ML estimates

We ran ML-r2SCAN on Zr2Al3Sn (space group P63/mmc) and found that its density is 5.6 g/cm3. When a N-for-O substitution (N_O) in TiCa2O4 (space group #14) (in the growth that favours it most) is calculated with ML-r2SCAN with HSE06 band edges (remark: further charges may be stable), the charge-state +2 formation energy (E_F at the VB maximum) is -1.4 eV.